Predictions of a model fitted to DFT for materials that may not exist.

Task: estimate the ML-HSE06+D3 result for NaRb3Y4C4 (P-3m1).
Answer: estimated band gap 0.20 eV